Estimates for ideal, clean interfaces

compound & method & remark & work of separation W_sep [J m-2] \\
\hline
Fm-3m GeTe(111) on R-3c Ga2O3(0001) & surrogate r2SCAN+rVV10 & - & 0.86 \\
Al (111) on Re-terminated ReB2 (0001) & surrogate r2SCAN+rVV10 & this method has passed no lab check, and failed one on pairs that react & 4.78 \\